At the ML model of a dielectric-dependent hybrid with spin–orbit coupling level, the interface of Sr0.5Ba0.5HfO3 with Sr0.5Ca0.5Hf0.75Sn0.25O3 on SrTiO3(001) (remark: this method failed a lab check) shows a hole barrier from the first layer into the second of 0.2 eV. According to an ML model of a dielectric-dependent hybrid with spin–orbit coupling, the interface of Ca0.5Sr0.5SnO3 with SrSnO3 on Ba0.5Sr0.5TiO3(001) (remark: this method failed a lab check) has a hole barrier from the first layer into the second of 0.0 eV. At the ML model of a dielectric-dependent hybrid with spin–orbit coupling level, the interface of Y0.5La0.5ScO3 with KTaO3 on LaAl0.75Ga0.25O3(001) (remark: this method failed a lab check) shows a hole barrier from the first layer into the second of 0.3 eV. According to an ML model of a dielectric-dependent hybrid with spin–orbit coupling, NaTa0.75Sb0.25O3/La0.5Bi0.5Al0.25Sc0.75O3 on KNbO3(001) (remark: this method failed a lab check) has a hole barrier from the first layer into the second of -1.0 eV. According to an ML model of a dielectric-dependent hybrid with spin–orbit coupling, the interface of Sr0.5Ba0.5TiO3 with NaSbO3 on NaNbO3(001) (remark: this method failed a lab check) has a hole barrier from the first layer into the second of 1.2 eV. According to an ML model of a dielectric-dependent hybrid with spin–orbit coupling, the interface of SrHf0.25Zr0.75O3 with Sr0.5Ca0.5Hf0.25Sn0.75O3 on LaScO3(001) (remark: this method failed a lab check) has a hole barrier from the first layer into the second of 0.1 eV. At the ML model of a dielectric-dependent hybrid with spin–orbit coupling level, SrHfO3/KTaO3 on KNb0.5Sb0.5O3(001) (remark: this method failed a lab check) shows a hole barrier from the first layer into the second of -0.1 eV. According to an ML model of a dielectric-dependent hybrid with spin–orbit coupling, Ba0.5Sr0.5HfO3/Ba0.5Ca0.5Zr0.75Ge0.25O3 on Ba0.5Sr0.5Zr0.75Hf0.25O3(001) (remark: this method failed a lab check) has a hole barrier from the first layer into the second of -0.1 eV. At the ML model of a dielectric-dependent hybrid with spin–orbit coupling level, the interface of LaY0.25Sc0.75O3 with PbTiO3 on BaZrO3(001) (remark: this method failed a lab check) shows a hole barrier from the first layer into the second of -1.0 eV. According to an ML model of a dielectric-dependent hybrid with spin–orbit coupling, the interface of β-AlGaO3 with β-Ga2O3 on β-Al0.5In0.5GaO3(010) (remark: this method failed a lab check) has a hole barrier from the first layer into the second of 0.0 eV. At the ML model of a dielectric-dependent hybrid with spin–orbit coupling level, the interface of NaNb0.75Ta0.25O3 with PbHfO3 on LaLuO3(001) (remark: this method failed a lab check) shows a hole barrier from the first layer into the second of -0.4 eV. At the ML model of a dielectric-dependent hybrid with spin–orbit coupling level, β-Al0.5In0.25Ga1.25O3/β-Al1.5In0.5O3 on β-Ga2O3(010) (remark: this method failed a lab check) shows a hole barrier from the first layer into the second of 0.3 eV. According to an ML model of a dielectric-dependent hybrid with spin–orbit coupling, the interface of NaSbO3 with CaSnO3 on KTaO3(001) (remark: this method failed a lab check) has a hole barrier from the first layer into the second of 0.1 eV. At the ML model of a dielectric-dependent hybrid with spin–orbit coupling level, Sr0.5Ca0.5SnO3/KTa0.75Nb0.25O3 on SrZrO3(001) (remark: this method failed a lab check) shows a hole barrier from the first layer into the second of -0.7 eV. At the ML model of a dielectric-dependent hybrid with spin–orbit coupling level, the interface of PbTiO3 with K0.5Ag0.5Ta0.75Nb0.25O3 on Ba0.5Ca0.5Hf0.5Ti0.5O3(001) (remark: this method failed a lab check) shows a hole barrier from the first layer into the second of 0.9 eV. At the ML model of a dielectric-dependent hybrid with spin–orbit coupling level, the interface of β-Al1.25In0.25Ga0.5O3 with β-Al0.75In0.5Ga0.75O3 on β-In0.25Ga1.75O3(010) (remark: this method failed a lab check) shows a hole barrier from the first layer into the second of -0.1 eV.